According to ML-r2SCAN meta-GGA, crystalline Au₃Ta/a-Al₂O₃, interfacial oxygen 4.5 nm⁻² (remark: a learned potential made the glass) has a work of separation W_sep without relaxation of 2.63 J/m2.